Estimated by a model fitted to DFT

According to ML-estimated r2SCAN+rVV10, P63/mcm Nb5N6(10-10) on Pm-3m TmAu(100) has a work of separation of 4.15 J/m².